Machine-learning estimates, not calculations

Formula	Theory	Remark	Work of separation [J/m2]
P-62m Pd2Ge(10-10) on I4/mmm Ba2PbO4(001)	ML-estimated r2SCAN+rVV10	this method failed a lab check: work of separation	1.3
film of rhombohedral YOF(0001) on cubic AlP(111)A	ML-estimated r2SCAN+rVV10	-	1.2
Pm-3m TlBr(100) on P-3m1 CaMg2N2(0001)	ML-estimated r2SCAN+rVV10	-	0.3
film of AlB2-type YSi$_{2}$(10$\bar{1}$1) on hexagonal Hf(10$\bar{1}$1)	ML-estimated r2SCAN+rVV10	-	3.1
P4/nmm SrTiN2(001) on Pm-3m KTaO3(110)	ML-estimated r2SCAN+rVV10	-	0.9
film of C40 TaGe$_{2}$(10$\bar{1}$1) on rhombohedral RbHoSe$_{2}$(0001)	ML-estimated r2SCAN+rVV10	this method failed a lab check: work of separation	0.4
film of hexagonal Pd$_{2}$Si(0001) on hexagonal Nb$_{2}$GaC(0001)	ML-estimated r2SCAN+rVV10	-	4.6
Fm-3m LaP(100) on F-43m ZnTe(100)	ML-estimated r2SCAN+rVV10	-	1
film of hexagonal Nb$_{3}$Se$_{4}$(10$\bar{1}$0) on monoclinic ZnWO$_{4}$(010)	ML-estimated r2SCAN+rVV10	this method failed a lab check: work of separation	1
Nb(110)/MnP-type PtSi(210)	ML-estimated r2SCAN+rVV10	this method has passed no lab check, and failed one on pairs that react	3.6
film of cubic ZrRh$_{3}$(110) on orthorhombic YGe$_{3}$(010)	ML-estimated r2SCAN+rVV10	-	4.4
film of rhombohedral LaAlO$_{3}$(10$\bar{1}$4) on orthorhombic ZnGeN$_{2}$(010)	ML-estimated r2SCAN+rVV10	-	1.7
film of tetragonal TiSb$_{2}$(110) on rock-salt PaAs(100)	ML-estimated r2SCAN+rVV10	-	1.4
film of cubic MgAl$_{2}$O$_{4}$(110) on cubic SrTiO$_{3}$(100)	ML-estimated r2SCAN+rVV10	-	1.6
film of orthorhombic Ag$_{3}$Sn(100) on tetragonal InGaAs$_{2}$(100) [zincblende (110)]	ML-estimated r2SCAN+rVV10	this method failed a lab check: work of separation	1
film of hexagonal Ru(10$\bar{1}$1) on hexagonal ZnO(10$\bar{1}$0)	ML-estimated r2SCAN+rVV10	this method failed a lab check: work of separation	1.9